{"formula": "RbCsH2Br4", "sg": "I422", "xc": "ML-r²SCAN+rVV10", "mean electron mass [m_e]": 0.38}
{"formula": "monoclinic Ba2SnO8H8", "sg": "P21/c, monoclinic", "xc": "ML-HSE06 with spin-orbit coupling where it matters, over all directions", "mean electron mass [m_e]": 0.47}
{"formula": "triclinic SnCdZn4P2Se4O22", "sg": "P-1, triclinic", "xc": "ML-r2SCAN meta-GGA", "mean electron mass [m_e]": 0.64}
{"formula": "monoclinic Tc3Mo2O2N8H5", "sg": "Cm, monoclinic", "case": "carriers: electrons", "xc": "ML-HSE06 with spin-orbit coupling where it matters, over all directions", "mean electron mass [m_e]": 0.82}